{"formula": "TaNi3 deposited on Si(111)", "xc": "ML-r2SCAN meta-GGA", "interface energy [J/m²]": 0.04}
{"formula": "Cr(110)/1L-phosphorene", "xc": "ML-r²SCAN+rVV10", "unrelaxed work of separation [J/m²]": 5.05}
{"formula": "amorphous Cu55Nb17B28", "xc": "ML-r2SCAN meta-GGA", "remark": "a learned potential made the glass", "formation energy [eV/atom]": -0.01}
{"formula": "(11-20)-oriented Hf3Cr2N6 surface", "sg": "R3m", "xc": "ML-r2SCAN meta-GGA", "surface energy [J/m2]": 1.90}